Estimates for ideal, clean interfaces

Fm-3m DyH2(111) on R-3m AgScO2(01-12) by ML-predicted r2SCAN+rVV10 (remark: this method failed a lab check: work of separation) => work of separation W_sep 1.8 J m⁻²
B1 NdS(100) on hexagonal CuScO2(11-22) by ML-predicted r2SCAN+rVV10 (remark: this method failed a lab check: work of separation) => work of separation W_sep 1.7 J m⁻²